Approximate values: calculated results with some random noise added.

Going by approximate r2SCAN, the migration barrier (in all three dimensions) for migration of the Sn interstitial in rhombohedral LiTaO3 (charge state +4) (remark: In r2SCAN the search met a form with two or more host atoms on other elements' sites, 2.0 eV under the path's top) should be 3.7 eV.
For rutile-type IrO2(100) grown on ζ-Fe2N-type W2C(101), we find the approximate r2SCAN+rVV10 work of separation to be about 3.9 J/m².
Evaluating the conduction offset (film less substrate) for the orthorhombic perovskite GdGaO3(001)/palmierite-type Ba3V2O8(01-12) interface (remark: 4f levels left out) with approximate r2SCAN+rVV10 with HSE06 band edges gives 1.27 eV.
For Se for Si in the film (site 1, with 3 Ge and 1 Si as neighbours) at a contact of amorphous Ti0.50(Si,Ge)0.50 on Si0.5Ge0.5, wide sample 1, the segregation energy from the bulk at the approximate HSE06 (VASP, unrelaxed) level of theory is about -2.16 eV.
The transition level below conduction band (-3/-4) for a Ca-for-Al substitution complexed with an Al vacancy defect in wurtzite AlN (remark: Ca_Al–v_Al(-4) may not be converged; Ca_Al–v_Al can rearrange into a lower defect), according to approximate HSE06, is 2.9 eV.
Question: For Ta migration by the vacancy mechanism in TiO2 (P42/mnm, rutile, on Ti's site, paired with a vacancy of Ti, charge -3), what is the top of the highest hop in which the guest moves in approximate r2SCAN? Answer: about 1.97 eV.
Evaluating the transition level above valence band (+1/0) for an Y-for-Ti substitution in anatase TiO2 (remark: the host may rearrange around Y_Ti(+1)) with approximate r2SCAN gives 0.0 eV.
For the conduction offset (film less substrate) for the tetragonal Cu2ZnGeSe4(001)/tetragonal PdSe(001) interface, the approximate r2SCAN+rVV10 with HSE06 band edges value is 0.01 eV.
The predicted hole barrier from the first layer into the second for the In0.5Al0.125Ga0.375P/Zn0.875Mg0.125Se0.75Te0.25 heterojunction grown on GaAs(110), using approximate HSE06 + spin-orbit coupling, is -0.09 eV.
In approximate r2SCAN+rVV10 with HSE06 band edges, the hole barrier associated with a tetragonal NbAs(001)/tetragonal NaMgAs(001) stack (remark: this method failed a lab check: a barrier's change between two metals on one substrate) is 2.13 eV.
The approximate r2SCAN+rVV10 with HSE06 band edges value of the hole barrier from the lower sheet into the upper for a ZrNI/Mo0.75W0.25S2 heterobilayer (remark: this method failed a lab check: barrier for holes) is about -1.1 eV.
For vacancy-mediated Ti diffusion on the Au sublattice in fcc Au, we find the approximate r2SCAN vacancy formation energy to be 0.4 eV.
